Rough figures, taken from calculations and perturbed at random.

The binding energy for neutral pair from neutral constituents (isolated defects minus complex) for a hafnium–fluorine defect pair (Hf_In–F_i) in bixbyite indium sesquioxide (remark: Hf_In–F_i can rearrange into a lower defect; F_i can rearrange into a lower defect), according to approximate HSE06, is about 2.26 eV.
Question: For an aluminum–carbon defect pair (Al_Si–C_O) in quartz (silicon dioxide) (P3221) (remark: Al_Si–C_O(0) has rearranged away from the named sites), what is the binding energy for neutral pair from neutral constituents (isolated defects minus complex) in approximate HSE06? Answer: about 2.2 eV.
The approximate HSE06 result for the binding energy for neutral pair from neutral constituents (isolated defects minus complex) of a chlorine–indium defect pair (Cl_O–In_Ga) in beta-gallia (C2/m) is about 0.2 eV.
The binding energy for neutral pair from neutral constituents (isolated defects minus complex) obtained with approximate HSE06 for a boron–vacancy defect pair (B_Ge–v_Ge) in zinc-blende Si0.5Ge0.5 (an ordered alloy) (remark: B_Ge–v_Ge(0) can rearrange into a lower defect; v_Ge(0) can rearrange into a lower defect) is about 0.94 eV.
The binding energy for neutral pair from neutral constituents (isolated defects minus complex) that approximate HSE06 assigns to a zirconium–vacancy defect pair (Zr_Hf–v_O) in m-hafnium dioxide is 0.1 eV.
The predicted binding energy for neutral pair from neutral constituents (isolated defects minus complex) for O on N's site next to a vacancy of Al in wurtzite AlN (P63mc) (remark: v_Al can rearrange into a lower defect), using approximate HSE06, is 5.53 eV.
The predicted binding energy for neutral pair from neutral constituents (isolated defects minus complex) for an yttrium–hydrogen defect pair (Y_Al–H_i) in wurtzite aluminum nitride, using approximate HSE06, is about 0.86 eV.
With the approximate HSE06 functional, the binding energy for neutral pair from neutral constituents (isolated defects minus complex) for Ge on Si's site next to interstitial Fe in diamond cubic Si (Fd-3m) works out to about 0.0 eV.
[approximate HSE06] The binding energy for neutral pair from neutral constituents (isolated defects minus complex) for a hafnium–vacancy defect pair (Hf_Si–v_Si) in α-quartz silicon dioxide (P3221) (remark: Hf_Si–v_Si can rearrange into a lower defect) is about 2.6 eV.
We consider Zr on Al's site next to Zr on Al's site in α-Al2O3 (R-3c), for which the approximate HSE06 binding energy for neutral pair from neutral constituents (isolated defects minus complex) is 1.23 eV.
Note that the approximate HSE06 binding energy for neutral pair from neutral constituents (isolated defects minus complex) for an aluminum–lithium defect pair (Al_Hf–Li_i) in monoclinic hafnium dioxide is about 5.4 eV.
